# Properties predicted by machine learning for materials that may not exist

[ML-DFT-r2SCAN] (1 0 0) Ba₃BiO₃ surface [#12]: surface energy per unit area = 0.39 J/m2
[ML-DFT-r2SCAN] (0 2 1) Y₂Ni₂O₅ surface [#15]: surface energy per unit area = 1.28 J/m2
[ML-r2SCAN+rVV10] (1 1 1) K₂ZnZrSe₄ surface [#70]: surface energy per unit area = 0.28 J/m2
[ML-r2SCAN+rVV10] (1 0 0) Rb₂LiVSe₄ surface [#70]: surface energy per unit area = 0.25 J/m2